All values below are estimates from a machine-learned model of what the named method would give, not calculations or measurements. Some random noise has been added.

For ML MoS<sub>2</sub> with the Cr_Mo substitutional defect sitting right next to platinum occupying one Mo site, we find the ML-HSE06 pair stabilization energy (energy saved by combining two neutral defects into a neutral complex) to be 0.86 eV.
The short answer is that the ML-HSE06 pair binding energy (neutral pair from neutral constituents, energy cost of separating the pair) for a Nb substitutional on Si complexed with a Hf interstitial in β-trisilicon tetranitride (P6_3/m, no. 176) is 1.3 eV.
For Ru on B's site next to interstitial Pd in cubic BAs (F-43m), the binding energy (positive if they attract) (between neutral defects) at the ML-HSE06 level of theory is 1.87 eV.
The predicted binding energy for neutral defects (energy cost of separating the pair) for the Li$_\text{i}$–P$_\text{N}$ pair in boron nitride (#216), using ML-HSE06, is about 1.1 eV.
